Surrogate-model predictions

Phosphorus at an arsenic site beside substitutional copper on the gallium sublattice in zinc-blende GaAs was studied in surrogate HSE06 (remark: shallow levels aren't counted), where its location of ε(0/-1) above the valence band edge equals 0.22 eV.

Within ML-predicted HSE06, the nearest-neighbour configuration of the S-on-O substitution and substitutional Mo on the Hf site in m-HfO2 (remark: shallow levels aren't counted) is found to have a ε(-3/-4) referenced to the valence band edge of 5.64 eV.

Within ML-predicted HSE06, the first-neighbour pair formed by Be occupying one Zr site and Co at an interstitial site in monoclinic ZrO2 (remark: shallow levels aren't counted) is found to have a transition level above valence band (-1/-2) of 4.41 eV.

As on the Si sublattice next to a single As atom replacing O in α-quartz SiO2 (space group P3221) was studied in surrogate HSE06 (remark: shallow levels aren't counted), where its ε(+3/+2) above the valence band maximum equals 0.42 eV.

Within ML-predicted HSE06, the nearest-neighbour pair of C on the O sublattice and Ca at a site normally held by Hf in HfZrO4 (space group Pc) (an ordered alloy) (remark: shallow levels aren't counted) is found to have a -2/-4 ionization level above the VBM of 3.74 eV.

Sc substituting for Mg as a nearest neighbour of an interstitial Ni atom in MgO (space group Fm-3m) was studied in ML-predicted HSE06 (remark: shallow levels aren't counted), where its location of ε(+2/+1) above the valence band edge equals 3.48 eV.

B on Si's site next to Sn on Si's site in β-Si3N4 was studied in ML-predicted HSE06 (remark: shallow levels aren't counted), where its (0/-1) level measured from the valence band maximum equals 0.9 eV.

A single Pd atom replacing Si adjacent to the P_Si substitutional defect in 4H-SiC was studied in ML-HSE06 (remark: shallow levels aren't counted), where its (0/-1) level measured from the valence band maximum equals 1.98 eV.

Within surrogate HSE06, interstitial Co next to interstitial Na in silicon (remark: shallow levels aren't counted) is found to have a ε(+1/0) above the valence band maximum of 1.02 eV.

Within ML-predicted HSE06, Si on Sn's site next to a vacancy of Sn in rutile SnO2 (space group P42/mnm) (remark: shallow levels aren't counted) is found to have a +1/0 thermodynamic level (from VBM) of 0.92 eV.

Within estimated HSE06, Zr on Al's site next to interstitial N in corundum (Al2O3) (remark: shallow levels aren't counted) is found to have a transition level for 0/-1 relative to the VBM of 6.71 eV.

Within ML-predicted HSE06, a complex of Hf replacing an Y atom and interstitial Na in bixbyite Y2O3 (remark: shallow levels aren't counted) is found to have a +2/+1 thermodynamic level (from VBM) of 4.89 eV.

Within surrogate HSE06, a complex of Ag in place of one In atom and As replacing an O atom in bixbyite In2O3 (space group Ia-3) (remark: shallow levels aren't counted) is found to have a ε(+5/+3) referenced to the valence band edge of 0.81 eV.

Within ML-estimated HSE06, O substituting for N paired with substitutional Sb on the Ga site at nearest-neighbour distance in wurtzite GaN (space group P63mc) (remark: shallow levels aren't counted) is found to have a ε(+2/+1) referenced to the valence band edge of 2.3 eV.

Ge on the Al sublattice in the first coordination shell of W substituting for La in rhombohedral LaAlO3 (space group R-3c) was studied in ML-estimated HSE06 (remark: shallow levels aren't counted), where its 0/-1 charge-state transition energy above the VBM equals 4.74 eV.

Within ML-estimated HSE06, a nearest-neighbor pair of a Mn interstitial and the Sc vacancy in cubic Sc2O3 (space group Ia-3) (remark: shallow levels aren't counted) is found to have a -1/-2 thermodynamic level (from VBM) of 3.9 eV.

Within ML-estimated HSE06, a nearest-neighbor pair of a nitrogen atom at an interstitial site and tin substituting for indium in zinc-blende InP (remark: shallow levels aren't counted) is found to have a ε(+2/+1) above the valence band maximum of 0.14 eV.

Be on Si's site next to interstitial Si in Si2N2O (space group Cmc21) was studied in ML-HSE06 (remark: shallow levels aren't counted), where its transition level for 0/-1 relative to the VBM equals 4.58 eV.

One Ge atom in place of a host Zn atom in the first coordination shell of a single Ga vacancy in crystalline InGaZnO4, with Ga and Zn ordered in rows was studied in surrogate HSE06 (remark: shallow levels aren't counted), where its ε(+2/0) above the valence band maximum equals 0.97 eV.

Be substituting for B and a single Ga atom replacing As side by side in cubic BAs was studied in estimated HSE06 (remark: shallow levels aren't counted), where its transition level for 0/-1 relative to the VBM equals 0.28 eV.

The first-neighbour pair formed by P occupying one N site and Be occupying one Al site in wurtzite AlN was studied in estimated HSE06 (remark: shallow levels aren't counted), where its +1/0 level, VBM-referenced equals 1.39 eV.